LiLaMo6Se6S2 (P1), As on Se's site / ML-r²SCAN+rVV10 with HSE06 band edges (remark: further charges may be stable) / transition level above valence band (0/-1) 0.25 eV
YGe/diamond(001) interface / ML-r²SCAN with HSE06 band edges (remark: this method failed a lab check) / electron barrier 4.36 eV